According to ML-r2SCAN, a crystalline ReRu/a-HfO2 gate stack (remark: a learned potential made the glass) has a work of separation with slabs frozen at the interface geometry of 1.86 J m⁻².

According to ML-r2SCAN, a crystalline Hf3ZrC4/a-HfSiO4 gate stack, with 2 interfacial O atoms per nm² (remark: a learned potential made the glass) has a work of separation with slabs frozen at the interface geometry of 2.30 J m⁻².

At the ML-r2SCAN level, a Ti3Sb/a-Al2O3 gate stack, with 2 interfacial O atoms per nm² (remark: a learned potential made the glass) shows a work of separation with slabs frozen at the interface geometry of 2.18 J m⁻².

At the ML-r2SCAN level, a crystalline Ir3HfC4/a-HfO2 gate stack, with 7 interfacial O atoms per nm² (remark: a learned potential made the glass) shows a work of separation with slabs frozen at the interface geometry of 2.88 J m⁻².

At the ML-r2SCAN level, a HfMg/a-Al2O3 gate stack, with 2 interfacial O atoms per nm² (remark: a learned potential made the glass) shows a work of separation with slabs frozen at the interface geometry of 2.66 J m⁻².

At the ML-r2SCAN level, a crystalline Ta3Ni/a-HfO2 gate stack (remark: a learned potential made the glass) shows a work of separation with slabs frozen at the interface geometry of 3.48 J m⁻².

According to ML-r2SCAN, a WSi/a-HfSiO4 gate stack (remark: a learned potential made the glass) has a work of separation with slabs frozen at the interface geometry of 0.78 J m⁻².

At the ML-r2SCAN level, a Fe3W/a-SiO2 gate stack (remark: a learned potential made the glass) shows a work of separation with slabs frozen at the interface geometry of 1.64 J m⁻².

At the ML-r2SCAN level, a crystalline Ni3Ru/a-SiO2 gate stack (remark: a learned potential made the glass) shows a work of separation with slabs frozen at the interface geometry of 0.76 J m⁻².

According to ML-r2SCAN, a Cr3Ir/a-ZrO2 gate stack (remark: a learned potential made the glass) has a work of separation with slabs frozen at the interface geometry of 3.12 J m⁻².

At the ML-r2SCAN level, Lu3Fe on amorphous SiO2 (remark: a learned potential made the glass) shows a work of separation with slabs frozen at the interface geometry of 2.96 J m⁻².

At the ML-r2SCAN level, a crystalline Si3Pt/a-Al2O3 gate stack (remark: a learned potential made the glass) shows a work of separation with slabs frozen at the interface geometry of 1.96 J m⁻².

At the ML-r2SCAN level, Fe3Mg on amorphous ZrO2 (remark: a learned potential made the glass) shows a work of separation with slabs frozen at the interface geometry of 2.20 J m⁻².

At the ML-r2SCAN level, a BaCu/a-Al2O3 gate stack (remark: a learned potential made the glass) shows a work of separation with slabs frozen at the interface geometry of 2.09 J m⁻².

At the ML-r2SCAN level, a Sr3Ca/a-Al2O3 gate stack, with 2 interfacial O atoms per nm² (remark: a learned potential made the glass) shows a work of separation with slabs frozen at the interface geometry of 2.58 J m⁻².

At the ML-r2SCAN level, Mg3Mn on amorphous SiO2 (remark: a learned potential made the glass) shows a work of separation with slabs frozen at the interface geometry of 1.10 J m⁻².

According to ML-r2SCAN, a ZrW/a-SiO2 gate stack (remark: a learned potential made the glass) has a work of separation with slabs frozen at the interface geometry of 2.78 J m⁻².

According to ML-r2SCAN, a PtV/a-HfO2 gate stack (remark: a learned potential made the glass) has a work of separation with slabs frozen at the interface geometry of 2.92 J m⁻².

At the ML-r2SCAN level, largely disordered NiPb on amorphous HfO2 (remark: a learned potential made the glass) shows a work of separation with slabs frozen at the interface geometry of 0.33 J m⁻².

At the ML-r2SCAN level, a SbTa/a-ZrO2 gate stack (remark: a learned potential made the glass) shows a work of separation with slabs frozen at the interface geometry of 0.40 J m⁻².

According to ML-r2SCAN, an AlIn/a-HfSiO4 gate stack (remark: a learned potential made the glass) has a work of separation with slabs frozen at the interface geometry of 0.63 J m⁻².

According to ML-r2SCAN, a ScIr/a-ZrO2 gate stack (remark: a learned potential made the glass) has a work of separation with slabs frozen at the interface geometry of 3.84 J m⁻².

At the ML-r2SCAN level, a Cu3Ta/a-ZrO2 gate stack (remark: a learned potential made the glass) shows a work of separation with slabs frozen at the interface geometry of 1.55 J m⁻².

According to ML-r2SCAN, GaOs on amorphous Al2O3 (remark: a learned potential made the glass) has a work of separation with slabs frozen at the interface geometry of 0.82 J m⁻².